Machine-learning estimates, not calculations

RuAl(110) on InTaO4(010) (wolframite structure); estimated r2SCAN+rVV10 (remark: this method failed a lab check: a work of adhesion's change between two substrates); work of separation: 2 J/m²
RbTbSe$_{2}$(10$\bar{1}$4) on lead telluride (110); estimated r2SCAN+rVV10; work of separation: 0.4 J/m²
YbPd(110) on gallium fluoride (10$\bar{1}$4); estimated r2SCAN+rVV10 (remark: this method failed a lab check: work of separation); work of separation: 2.2 J/m²
P-3m1 MgBr2(0001) on R3m GeTe(11-20); estimated r2SCAN+rVV10; work of separation: 0.2 J/m²
copper gallium diselenide (101) on strontium fluoride (110); estimated r2SCAN+rVV10; work of separation: 0.3 J/m²
aluminum phosphate (10$\bar{1}$2) with a hafnium(0001) overlayer; estimated r2SCAN+rVV10 (remark: this method failed a lab check: a work of adhesion's change between two substrates); work of separation: 1.9 J/m²
HoTl(111) on TiIr$_{3}$(111); estimated r2SCAN+rVV10; work of separation: 3.5 J/m²
ruthenium dioxide (110) on gallium(II) sulfide (0001); estimated r2SCAN+rVV10 (remark: this method failed a lab check: work of separation); work of separation: 0.4 J/m²
rock salt-structured tantalum nitride (110) with a cobalt aluminide (110) overlayer; estimated r2SCAN+rVV10 (remark: this method has passed no lab check, and failed one on pairs that react); work of separation: 3.7 J/m²
niobium-tin(110) on copper(100); estimated r2SCAN+rVV10; work of separation: 3.9 J/m²
copper(II) sulfide (0001) on NaScO$_{2}$(0001); estimated r2SCAN+rVV10 (remark: this method failed a lab check: work of separation); work of separation: 0.7 J/m²
osmium diboride (210) with an iridium(001) overlayer; estimated r2SCAN+rVV10 (remark: this method has passed no lab check, and failed one on pairs that react); work of separation: 4.4 J/m²